# Values estimated by a neural network for known or invented materials (not simulated directly)

We ran ML-r2SCAN on the (100) facet of Sr$_{2}$AgScO$_{4}$ (P4/mmm) and found that its IP is 4.2 eV.
When the (10-10) facet of LuZn$_{3}$P$_{3}$ (P6$_{3}$/mmc) is calculated with ML-r2SCAN, the IP is 4.6 eV.
When the (012) surface of LiAlBr4 (P21) is calculated with ML-r2SCAN, the IP is 7.5 eV.
We ran ML-r2SCAN on the (201) surface of Na3YIn2S6 (C2/m) and found that its IP is 5.4 eV.
We ran ML-r²SCAN+rVV10 on the (100) facet of Y$_{2}$SbO$_{5}$ (P2$_{1}$/m) and found that its IP is 5.5 eV.
We ran ML-r2SCAN on the (11-1) facet of AlSbO$_{4}$ (P2/c) and found that its IP is 7.6 eV.
When the (101) facet of Y$_{2}$MgO$_{2}$S$_{2}$ (P4$_{2}$/nmc) is calculated with ML-r²SCAN+rVV10, the IP is 5.1 eV.
When the (001) surface of Be2O(SeO4)2 (P41212) is calculated with ML-r2SCAN, the IP is 8.3 eV.
We ran ML-r²SCAN+U on the (31-1) surface of LiAc3Cr2O9 (C2) and found that its IP is 5.0 eV.
When the (010) facet of Cu$_{4}$YSi$_{2}$Te$_{7}$ (Cc) is calculated with ML-r2SCAN, the IP is 4.9 eV.
When the (111) surface of PbMo2O8 (C2/m) is calculated with ML-r²SCAN+rVV10, the IP is 8.5 eV.
When the (11-21) facet of BiAgS$_{2}$ (P-3m1) is calculated with ML-r²SCAN+rVV10, the IP is 4.9 eV.
When the (111) facet of Ge$_{3}$TaO$_{6}$ (P2$_{1}$/c) is calculated with ML-r²SCAN+rVV10, the IP is 6.0 eV.
We ran ML-r²SCAN+rVV10 on the (211) facet of CsRbGdBiO$_{4}$ (Pmma) and found that its IP is 3.6 eV.
We ran ML-r2SCAN on the (010) facet of Ga$_{3}$IO$_{8}$ (P2) and found that its IP is 7.9 eV.
When the (01-11) facet of GeSi$_{4}$Cl$_{2}$ (P-3m1) is calculated with ML-r²SCAN+D4, the IP is 5.2 eV.